Ba0.5Pb0.5Zr0.5Ti0.5O3/BaZr0.5Sn0.5O3 (substrate: PbSnO3(001)) by an ML model of a dielectric-dependent hybrid with spin–orbit coupling (remark: this method failed a lab check) => CBO (second layer − the first layer) 2.23 eV
β-Al0.75In0.5Ga0.75O3/β-Ga2O3 (substrate: β-AlGaO3(−201)) by an ML model of a dielectric-dependent hybrid with spin–orbit coupling (remark: this method failed a lab check) => CBO (second layer − the first layer) -0.10 eV
K0.5Na0.5TaO3/PbSnO3 (substrate: KTaO3(001)) by an ML model of a dielectric-dependent hybrid with spin–orbit coupling (remark: this method failed a lab check) => CBO (second layer − the first layer) -0.09 eV
β-Al0.75In0.25GaO3/β-(Al0.625Ga0.375)2O3 (substrate: β-Al0.25In0.25Ga1.5O3(010)) by an ML model of a dielectric-dependent hybrid with spin–orbit coupling (remark: this method failed a lab check) => CBO (second layer − the first layer) 0.73 eV
PbHfO3/SrZrO3 on SrTiO3(001) by an ML model of a dielectric-dependent hybrid with spin–orbit coupling (remark: this method failed a lab check) => CBO (second layer − the first layer) 1.49 eV
β-(In0.125Ga0.875)2O3/β-(Al0.625Ga0.375)2O3 (substrate: β-Ga2O3(001)) by an ML model of a dielectric-dependent hybrid with spin–orbit coupling (remark: this method failed a lab check) => CBO (second layer − the first layer) 1.25 eV
SrHfO3/PbHfO3 (substrate: SrSnO3(001)) by an ML model of a dielectric-dependent hybrid with spin–orbit coupling (remark: this method failed a lab check) => CBO (second layer − the first layer) -1.71 eV
SrZr0.5Ti0.5O3/YScO3 on K0.5Na0.5TaO3(001) by an ML model of a dielectric-dependent hybrid with spin–orbit coupling (remark: this method failed a lab check) => CBO (second layer − the first layer) 2.31 eV
β-Al1.5Ga0.5O3/β-Ga2O3 on β-Ga2O3(001) by an ML model of a dielectric-dependent hybrid with spin–orbit coupling (remark: this method failed a lab check) => CBO (second layer − the first layer) -1.27 eV
Sr0.5Pb0.5ZrO3/BaSnO3 (substrate: BiInO3(001)) by an ML model of a dielectric-dependent hybrid with spin–orbit coupling (remark: this method failed a lab check) => CBO (second layer − the first layer) -2.53 eV
β-Al1.25Ga0.75O3/β-Al1.5Ga0.5O3 on β-Al0.5In0.5GaO3(−201) by an ML model of a dielectric-dependent hybrid with spin–orbit coupling (remark: this method failed a lab check) => CBO (second layer − the first layer) 0.17 eV
Sr0.5Pb0.5Sn0.5Ti0.5O3/Y0.5Bi0.5Al0.25Sc0.75O3 on AgNbO3(001) by an ML model of a dielectric-dependent hybrid with spin–orbit coupling (remark: this method failed a lab check) => CBO (second layer − the first layer) 0.56 eV